ML estimates for known or invented materials (not calculations).

According to ML-r2SCAN+U, La10Zn6O21 (Pm) has a bulk elastic modulus of 117 GPa.
According to ML-r2SCAN, TiWMoCr (F-43m) has a bulk elastic modulus of 202 GPa.
At the ML-r2SCAN level, Zn3Ni12Ge2Bi4B3 (P63mc) shows a bulk elastic modulus of 127 GPa.
According to ML-r2SCAN+U, Ba2CoNiSn2O12 (R-3m) has a bulk elastic modulus of 104 GPa.